Estimates for ideal, clean interfaces

1. I4̄2d SiO₂ (001) on top of P2/c ScTaO₄ (110): ML-estimated r2SCAN+rVV10 work of separation 2 J m-2
2. Cmcm YGe (010) on top of Fddd TiGe₂ (010): ML-estimated r2SCAN+rVV10 work of separation 2.1 J m-2
3. Bi(0001) on HfO2(101) (tetragonal zirconia structure): ML-estimated r2SCAN+rVV10 (remark: this method failed a lab check: a work of adhesion's change between two substrates) work of separation 0.3 J m-2
4. Pb (111) on top of TiSi-terminated Ti₅Si₃ (101̄1): ML-estimated r2SCAN+rVV10 (remark: this method has passed no lab check, and failed one on pairs that react) work of separation 1.7 J m-2
5. Pmmn RuB₂ (100) on top of R3̄ In₆WO₁₂ (0001): ML-estimated r2SCAN+rVV10 (remark: this method failed a lab check: work of separation) work of separation 1.8 J m-2
6. Al (111) on top of N-terminated MoN (112̄0): ML-estimated r2SCAN+rVV10 (remark: this method has passed no lab check, and failed one on pairs that react) work of separation 2 J m-2
7. I4/mcm TiSb₂ (112) on top of Pnma SrIn₂O₄ (001): ML-estimated r2SCAN+rVV10 (remark: this method failed a lab check: work of separation) work of separation 1.2 J m-2
8. P4/mmm MnPd (110) on top of P4̄3m Cu₃TaS₄ (110): ML-estimated r2SCAN+rVV10 (remark: this method failed a lab check: work of separation) work of separation 1.3 J m-2
9. P6̄m2 LiPd (101̄0) on top of I4/mcm Ni₂B (110): ML-estimated r2SCAN+rVV10 work of separation 3.2 J m-2
10. Cmc21 MoP2(010) on Cmcm BaPd(111): ML-estimated r2SCAN+rVV10 work of separation 1.9 J m-2
11. Im3̄m W (110) on top of Pnma LaYO₃ (100): ML-estimated r2SCAN+rVV10 (remark: this method failed a lab check: work of separation) work of separation 1.9 J m-2
12. P6₃mc GaN (112̄0) on top of C222₁ Y₃TaO₇ (010): ML-estimated r2SCAN+rVV10 work of separation 1.4 J m-2